Machine-learning estimates:

Be5Au contact on AlGaN2(0001) by ML-r²SCAN with HSE06 band edges (remark: this method failed a lab check) => Schottky barrier height for electrons 0.51 eV
LaZn contact on F-terminated diamond(110) by ML-r²SCAN with HSE06 band edges (remark: this method failed a lab check) => Schottky barrier height for electrons 0.66 eV